Values estimated by a neural network for materials that may not exist

When intermetallic CaPdZn (space group #187) is calculated with ML-r2SCAN meta-GGA, the interband ε2 (0.75 eV) is 18.8.

When intermetallic Ba2Pt3CuZn4 (space group #115) is calculated with ML-r2SCAN meta-GGA, the interband ε2 (0.75 eV) is 40.9.

We ran ML-r2SCAN meta-GGA on intermetallic Y2ErCu3Zn4 (space group #115) and found that its interband ε2 (0.75 eV) is 58.

When the niobium nickel carbide Nb4NiC2 (space group #63) is calculated with ML-r2SCAN meta-GGA, the interband ε2 (0.75 eV) is 53.

When Ba2FeIn (space group P4/mmm) is calculated with ML-r2SCAN meta-GGA, the interband ε2 (0.75 eV) is 35.4.

When IrNiGa4Nb2Ta2 (space group #6) is calculated with ML-r2SCAN meta-GGA, the interband ε2 (0.75 eV) is 37.2.

We ran ML-r2SCAN meta-GGA on In2Si4Cu3 (space group #12) and found that its interband ε2 (0.75 eV) is 33.9.

We ran ML-r2SCAN meta-GGA on intermetallic Ta2Nb2Sc (space group #12) and found that its interband ε2 (0.75 eV) is 76.

We ran ML-r2SCAN meta-GGA on intermetallic Zr9Fe5Co10 (space group #21) and found that its interband ε2 (0.75 eV) is 52.

We ran ML-r2SCAN+rVV10 on the zirconium titanium antimonide Zr4TiSb5 (space group #71) and found that its interband ε2 (0.75 eV) is 28.1.

We ran ML-r2SCAN meta-GGA on intermetallic MgAuIn4 (space group #63) and found that its interband ε2 (0.75 eV) is 98.

When Rh2Pd3IrIn3La3 (space group #187) is calculated with ML-r2SCAN meta-GGA, the interband ε2 (0.75 eV) is 49.4.

We ran ML-r2SCAN meta-GGA on intermetallic Zn28Ag7Ir2 (space group #69) and found that its interband ε2 (0.75 eV) is 76.

When intermetallic Zr2Ir3ZnIn4 (space group #186) is calculated with ML-r2SCAN meta-GGA, the interband ε2 (0.75 eV) is 37.9.

We ran ML-r2SCAN meta-GGA on Sr2PtPdN (space group P4/mmm) and found that its interband ε2 (0.75 eV) is 9.0.

We ran ML-r2SCAN meta-GGA on YPd8Sn2 (space group Immm) and found that its interband ε2 (0.75 eV) is 41.6.

We ran ML-r2SCAN meta-GGA on intermetallic Mg3Ga4Al7 (space group #12) and found that its interband ε2 (0.75 eV) is 81.

When intermetallic HfPtGa2 (space group #63) is calculated with ML-r2SCAN meta-GGA, the interband ε2 (0.75 eV) is 20.8.

We ran ML-r2SCAN meta-GGA on Au2RhPdSn2CaSr (space group #216) and found that its interband ε2 (0.75 eV) is 33.7.

We ran ML-r2SCAN meta-GGA on the magnesium palladium copper germanide MgPdCuGe (space group #216) and found that its interband ε2 (0.75 eV) is 17.0.

We ran ML-r2SCAN meta-GGA on intermetallic V2TlRu (space group #225) and found that its interband ε2 (0.75 eV) is 37.3.

We ran ML-r2SCAN meta-GGA on intermetallic FeGa4Ta (space group #140) and found that its interband ε2 (0.75 eV) is 41.8.

We ran ML-r2SCAN meta-GGA on Ti4C2O (space group #12) and found that its interband ε2 (0.75 eV) is 37.8.

We ran ML-r2SCAN meta-GGA on intermetallic ZrAgPtIn (space group #119) and found that its interband ε2 (0.75 eV) is 17.8.

When intermetallic La8Al17Ga3Ni6 (space group #164) is calculated with ML-r2SCAN meta-GGA, the interband ε2 (0.75 eV) is 45.0.

We ran ML-r2SCAN meta-GGA on Rh7Pu4S4 (space group C2/m) and found that its interband ε2 (0.75 eV) is 36.2.

We ran ML-r2SCAN meta-GGA on LiSrAg2 (space group P63/mmc) and found that its interband ε2 (0.75 eV) is 34.9.

When intermetallic La5IrZn4 (space group #123) is calculated with ML-r2SCAN meta-GGA, the interband ε2 (0.75 eV) is 45.4.

When Th2Mg3Mn2InN5 (space group P-6m2) is calculated with ML-r2SCAN meta-GGA, the interband ε2 (0.75 eV) is 14.0.

When TiCoPtLa (space group I-4m2) is calculated with ML-r2SCAN meta-GGA, the interband ε2 (0.75 eV) is 45.1.

We ran ML-r2SCAN meta-GGA on Au12Cu9Al6TaZr11 (space group #123) and found that its interband ε2 (0.75 eV) is 43.7.

When intermetallic Rh3AgSn2 (space group #12) is calculated with ML-r2SCAN meta-GGA, the interband ε2 (0.75 eV) is 36.6.